Machine-learning estimates, not calculations

1. Fm-3m Cu(100) on Pnma IrSi(101): estimated r²SCAN+rVV10 work of separation 3.26 J/m²
2. ZrS3(001) grown on ScPtSb(110): estimated r²SCAN+rVV10 work of separation 0.89 J/m²